Task: estimate the ML-r2SCAN with HSE06 band edges result for an Y₂In/Ge (111) Schottky junction (remark: this method failed a lab check).
Answer: n-type Schottky barrier 0.40 eV

Q: What does ML-BEEF-vdW, on RPBE's structures give for the (0001) surface of Ba₃V₄Ag₃ intermetallic (space group R3m)?
A: The BEEF-vdW adsorption energy of CO is -0.84 eV.